ML estimates for possibly hypothetical materials

Task: estimate the ML-r²SCAN+rVV10 result for the Be5 F12 Li1 N1 O1(11-2) surface (Cm, No. 8).
Answer: surface energy per unit area 0.35 J m⁻²

Q: What does ML-r²SCAN+rVV10 give for Pm-3m TmTl(110) on Fm-3m BaO(100) (remark: this method failed a lab check)?
A: The work of separation is 1.37 J m⁻².